Properties predicted by machine learning for materials that may not exist.

According to ML-HSE06, Ga3CoAm4O12 (space group P-1) has an electronic contribution to the dielectric constant of 5.0.